| crystal | space group | method | reflectance (633 nm) [%] |
|---|---|---|---|
| Sr₂BiNb₅ | I4mm | ML-r²SCAN | 51.0 |
| Ca₃Mg₇Al₂ | R3̄m | ML-r²SCAN | 72.9 |
| V₁₂CoGe₃ | Pmmm | ML-r²SCAN | 64.5 |
| La₄Pt₂N | I4/mmm | ML-r²SCAN | 44.3 |
| CaLa4Pd5 | P4/mmm | ML-r²SCAN | 51.6 |
| YCaAu₃ | Cmcm | ML-r²SCAN | 58.6 |
| Mn₃FePd₁₆Pt₄ | Cmmm | ML-r²SCAN | 67.4 |
| ReSn₆ | C2/m | ML-r²SCAN | 60.2 |